Estimated by a model fitted to DFT

P63/mmc Ho(10-11) on I4/mmm TaNi2(112) | ML-predicted r2SCAN+rVV10 | work per unit area to separate the interface into two free surfaces 4 J/m^2
La2BiO2(101) on top of tetragonal YSi2(103) | ML-predicted r2SCAN+rVV10 | work per unit area to separate the interface into two free surfaces 1.1 J/m^2